Li4As4O8Cu4H4·4H2O (P-1, triclinic) | ML-r2SCAN meta-GGA | electron band mass 1.47 m_e